# A fitted model's guesses for materials that may not exist (not first-principles results)

- Cu₂ZnSnSe₄ [I4̄, no. 82]: ML-r2SCAN isotope-pure κph at room temperature, averaged over directions (BTE, r2SCAN) 6.9 W/(m·K)
- CsGaSe₂ [Cmme, no. 67]: ML-r2SCAN isotope-pure κph at room temperature, averaged over directions (BTE, r2SCAN) 1.01 W/(m·K)